Machine-learning estimates, not calculations

With surrogate r2SCAN+rVV10, we obtain for a film of cubic Ni3Si(110) on orthorhombic Cu3Al(001) a work of separation W_sep of 4.19 J m⁻².

With surrogate r2SCAN+rVV10, we obtain for F-43m YNiBi(100) on Fm-3m HgF2(100) a work of separation W_sep of 3.13 J m⁻².